ML-HSE06+SOC predicts that the interface of InP with Al0.9375Ga0.0625As0.625Sb0.375 on GaP(110) (remark: this method failed a lab check) has an electron barrier from the first layer into the second layer of 0.0 eV.
ML-HSE06+SOC gives the interface of In0.1875Al0.3125Ga0.5As with In0.0625Al0.25Ga0.6875As on Si0.75Ge0.25(001) (remark: this method failed a lab check) an electron barrier from the first layer into the second layer of 0.0 eV.
ML-HSE06+SOC gives the interface of In0.25Al0.4375Ga0.3125N with In0.25Al0.3125Ga0.4375N on GaN(10−10) (remark: this method failed a lab check) an electron barrier from the first layer into the second layer of -0.1 eV.
ML-HSE06+SOC gives the interface of InAlP (In content 50%) with Al0.375Ga0.625As0.9375P0.0625 on GaAs(001) (remark: this method failed a lab check) an electron barrier from the first layer into the second layer of 0.2 eV.
ML-HSE06+SOC gives the interface of AlGaN (Al content 56.25%) with In0.25Al0.1875Ga0.5625N on GaN(0001) (remark: this method failed a lab check) an electron barrier from the first layer into the second layer of -1.1 eV.
ML-HSE06+SOC predicts that In0.3125Ga0.6875As0.1875Sb0.8125/In0.25Ga0.75As0.25Sb0.75 on InP(001) (remark: this method failed a lab check) has an electron barrier from the first layer into the second layer of 0.0 eV.
ML-HSE06+SOC gives the interface of MgSSe (Se content 62.5%) with In0.75Al0.25As0.25P0.75 on InP(110) (remark: this method failed a lab check) an electron barrier from the first layer into the second layer of -0.5 eV.
ML-HSE06+SOC predicts that the interface of In0.0625Al0.5625Ga0.375Sb with ZnCdTe (Zn content 81.25%) on InP(001) (remark: this method failed a lab check) has an electron barrier from the first layer into the second layer of 0.2 eV.